Calculated results with some random noise added

We ran approximate DFT-HSE06 on aluminum at the hafnium position neighboring strontium at the hafnium position in baddeleyite-type HfO₂ (remark: the host may rearrange around Al_Hf–Sr_Hf(+1); a lower state of Al_Hf–Sr_Hf(+1) may be missing; the host may rearrange around Sr_Hf(+1)) and found that its binding energy (positive if they attract) (Al_Hf(0) + Sr_Hf(+1) → Al_Hf–Sr_Hf(+1)) is 1.45 eV.